# A fitted model's guesses for real and hypothetical materials (not simulated directly)

When Se8H10Cl2MnN4O2 (C2/c) is calculated with ML-r²SCAN+rVV10, the maximum spin moment within an atomic sphere is 4.17 μ_B. We ran ML-r2SCAN on Mn10BGa9N20 (I-4) and found that its magnetic energy difference ΔE = E$_{other}$ − E$_{FM}$ (lowest-energy other order) is -133 meV per magnetic atom. We ran ML-HSE06 on YW2SbO9 (C2/c) and found that its predicted SOC-corrected minimum direct gap is 4.74 eV. We ran ML-r2SCAN on ZnCoS$_{2}$ (#122) and found that its C66 is 45.2 GPa. We ran ML-r2SCAN on BaTb$_{2}$O$_{4}$ (#12) and found that its C33 is 187 GPa. We ran ML-HSE06 on Ni$_{3}$NbO$_{6}$ (#14) and found that its predicted SOC-corrected minimum direct gap is 1.68 eV. When Sn$_{2}$NiO (#12) is calculated with ML-r2SCAN, the magnetic energy difference ΔE = E$_{other}$ − E$_{FM}$ (lowest-energy other order) is 0 meV per magnetic atom. We ran ML-r²SCAN+U on cerium(III) vanadium(III) oxide (#14) and found that its vibrational zero-point energy is 60.7 meV/atom.